Estimated by a model fitted to DFT

Crystal & Method & Remark & Result \\
\hline
Os(0001) in contact with Nb-terminated Nb$_2$AlC(0001) & ML-r2SCAN+rVV10 & this method has passed no lab check, and failed one on pairs that react & interface separation energy 6.02 J/m^2 \\
hexagonal AlN(11$\bar{2}$0) with a rhombohedral NaNO$_3$(10$\bar{1}$1) overlayer & ML-r2SCAN+rVV10 & - & work of separation per unit area 0.75 J/m^2 \\
tetragonal MgSiAs$_2$(110) with a cubic ScPt(110) overlayer & ML-r2SCAN+rVV10 & this method failed a lab check: work of separation & work of separation per unit area 1.65 J/m^2 \\
cubic NbFeSb(110) with a cubic K$_2$Te(110) overlayer & ML-r2SCAN+rVV10 & - & work of separation per unit area 1.01 J/m^2 \\
Ir(001) in contact with W$_2$B(101) & ML-r2SCAN+rVV10 & this method has passed no lab check, and failed one on pairs that react & interface separation energy 6.38 J/m^2 \\
cubic Mo(100) with a tetragonal TiAlN$_2$(001) [rock salt (100)] overlayer & ML-r2SCAN+rVV10 & - & work of separation per unit area 3.92 J/m^2 \\
cubic Ca$_3$SnO(110) with an orthorhombic Si$_2$CN$_4$(100) overlayer & ML-r2SCAN+rVV10 & - & work of separation per unit area 1.52 J/m^2 \\
I4/mmm NbPd3(101) on P63/mmc Sr(10-11) & ML-r2SCAN+rVV10 & - & work of separation per unit area 2.7 J/m^2 \\
Cmcm HfGe2(010) on P213 RuGe(100) & ML-r2SCAN+rVV10 & this method failed a lab check: work of separation & work of separation per unit area 3.07 J/m^2 \\
Pm-3m SmRh(100) on Fd-3m Si(100) & ML-r2SCAN+rVV10 & this method failed a lab check: work of separation & work of separation per unit area 3.93 J/m^2 \\
hexagonal LaSeF(0001) with a rhombohedral PtCoO$_2$(0001) overlayer & ML-r2SCAN+rVV10 & this method failed a lab check: work of separation & work of separation per unit area 1.55 J/m^2 \\
Fd-3m HfW2(110) on I4/m Hf5Te4(100) & ML-r2SCAN+rVV10 & - & work of separation per unit area 2.23 J/m^2 \\